Estimated by a model fitted to DFT

* cubic InAs(100)/chalcopyrite MgGeAs2(001) interface: surrogate r2SCAN+rVV10 ideal work of separation 2.86 J m-2
* cubic Li2S(111)/InSe(0001) (P6_3/mmc) interface: surrogate r2SCAN+rVV10 ideal work of separation 0.33 J m-2